ML estimates (not calculations):

ML-r2SCAN+rVV10 run on AlAg2SbTe4 (space group #82) finished: hole mass = 0.55 m_e
ML-r2SCAN+rVV10 run on OsCs2Br2Cl4 (space group #139) finished: hole mass = 3.3 m_e
ML-r2SCAN+rVV10 run on GeOF2 (space group #4) finished: hole mass = 12.7 m_e
ML-DFT-r2SCAN run on CsY3F10 (space group Fm-3m) finished: hole mass = 8.9 m_e
ML-r2SCAN+rVV10 run on BiCdLiSe3 (space group #11) finished: hole mass = 0.89 m_e
ML-DFT-r2SCAN run on Ir2K6O9 (space group #8) finished: hole mass = 29.5 m_e
ML-r2SCAN+rVV10 run on Sr2Cs3Cl7 (space group #139) finished: hole mass = 6.1 m_e
ML-DFT-r2SCAN run on TaAlMg2N4 (space group #31) finished: hole mass = 1.97 m_e
ML-r2SCAN+rVV10 run on LaBiTe3 (space group #10) finished: hole mass = 0.72 m_e
ML-r2SCAN+U run on Y4Nb7Cr4O27 (space group C2/m) finished: hole mass = 6.1 m_e
ML-r2SCAN, averaged at 300 K, over all directions run on ZnTa7Mg22Li4O39 (space group #156) finished: mean hole mass = 8.3 mₑ
ML-r2SCAN+rVV10 run on UNaRb2GeTeSe5 (space group #10) finished: hole mass = 2.38 m_e
ML-r2SCAN+rVV10 run on Np7CeO4F12 (space group #12) finished: hole mass = 14.9 m_e
ML-r2SCAN+rVV10 run on BeTlKBr4 (space group #11) finished: hole mass = 1.44 m_e
ML-DFT-r2SCAN run on BiVHo3As3O16 (space group #2) finished: hole mass = 5.7 m_e
ML-r2SCAN+rVV10 run on C2H7N4SCl (space group P-1) finished: hole mass = 6.6 m_e